rhombohedral ScNbC2 [R-3m, #166], (10-14) slab | ML-r²SCAN | adsorption energy of O by r2SCAN: -0.51 eV
Ca3ZrP2Se2 [Cmmm], (021) surface | ML-RPBE | adsorption energy of H by RPBE: 0.43 eV
monoclinic Pt2AlSn [P2_1/m, #11], (10-2) slab | ML-r²SCAN | adsorption energy of F by r2SCAN: -1.35 eV
trigonal RhTe2 [P-3m1, #164], (0001) slab | ML-BEEF-vdW, on RPBE's structures | adsorption energy of O by BEEF-vdW: 1.81 eV
tetragonal Nb2Cu2B [P4/m, #83], (103) slab | ML-RPBE | adsorption energy of CH3 by RPBE: 0.04 eV
double perovskite Ca2LaTaO6, (100) slab | ML-RPBE | adsorption energy of OH by RPBE: 0.93 eV
rhombohedral InBO3 [R-3c, #167], (10-14) slab | an ML model of the study of adsorption in HSE06 (starting from r2SCAN+rVV10's structures) | adsorption energy of S by HSE06: 1.32 eV
orthorhombic Pt3Si2 [Cmcm, #63], (130) slab | ML-RPBE | adsorption energy of CO by RPBE: -0.79 eV